ML-r²SCAN with HSE06 band edges gives F substituting for S in ZrP₂S₆ in #84 (in the growth that favours it most) (remark: further charges may be stable) a defect formation energy at mid-gap of 1.14 eV.
ML-r2SCAN meta-GGA gives Mg₄AuIn₂ in #139 a Drude plasma energy ħΩ_p of 6.34 eV.
ML-r²SCAN+rVV10 predicts that the KYGeSe₃ (100) surface in #11 has a specific surface energy of 0.34 J/m².
ML-r²SCAN+rVV10 with HSE06 band edges gives KNdTe₂(101̄4) [R3̄m] covered by YNi₂(111) [Fd3̄m] (remark: this method failed a lab check; 4f levels left out) a Schottky barrier height for electrons of 0.23 eV.
ML-r2SCAN meta-GGA predicts that MnCuGa₂ in #123 has a predicted band gap of 0.00 eV.
ML-r2SCAN meta-GGA gives the Y₈MnNi₈Bi₇ (110) surface in #216 (from the bulk band edges) an ionisation energy of 3.75 eV.
ML-RPBE gives the Hf₅O₂ (221̄) surface in #15 an E_ads of CO (RPBE) of -2.94 eV.
ML-r2SCAN meta-GGA predicts that amorphous phosphorus zirconium oxide (P₀.₆₆Zr₀.₃₄O₂.₃₃) (remark: a learned potential made the glass) has a low-frequency dielectric constant of 8.2.
ML-r2SCAN meta-GGA predicts that the Ga₂AlAsS₃ (101) surface in #8 has an ionisation energy of 6.08 eV.
ML-DD-RSH-CAM with spin-orbit coupling gives Hf7TiO16 in P-1 a predicted band gap of 5.65 eV.
ML-r2SCAN meta-GGA gives ZrCoPPt7 in P422 a bulk resistivity at room temperature of 31.4 micro-ohm cm.
ML-r2SCAN meta-GGA predicts that Zn₂Co₂B₄Ir₃Au in #42 has a predicted band gap of 0.00 eV.